# Machine-learning estimates for real and hypothetical materials (not calculations)

1. C16H12N2O4PbS (P-1), (1-12) surface: ML-r²SCAN surface energy γ 0.09 J/m^2
2. melt-quenched amorphous 55.7TiO2-41.2ZrO2-3.1Al2O3 (mol%): ML-r2SCAN+rVV10 (remark: a learned potential made the glass) Young's modulus of elasticity 132 GPa
3. scandium antimonide (ScSb) (Fm-3m): ML-r²SCAN (remark: without LO-TO splitting) ω_max(Γ) 211 cm-1
4. cubic barium fluoride (111)/zinc-blende aluminum antimonide (111)B interface, lattice match 2: ML-r2SCAN+rVV10 with HSE06 band edges valence band discontinuity ΔEv (positive if higher in BaF2) -5.46 eV
5. Sc3GaO6 (R-3), Fe-for-Ga substitution: an ML model of the study of a defect (r2SCAN, against HSE06's band edges, with one trapped carrier's self-interaction removed) (remark: further charges may be stable) ΔHf of the defect at EF = E_VBM + Eg/2 in its most favorable growth limit 0.24 eV
6. DyAgS2 (P-421m): ML-r2SCAN+rVV10 (remark: without LO-TO splitting) ω_max(Γ) 318 cm-1
7. CaBi6O4(VO4)4 (P-1), at 300 K: ML-r²SCAN κ_lat without phonon-isotope scattering 1.03 W m-1 K-1
8. crystalline TaAlN2 on amorphous Al2O3: ML-r²SCAN (remark: a learned potential made the glass; this method failed a lab check) effective workfunction Φ_eff 4.03 eV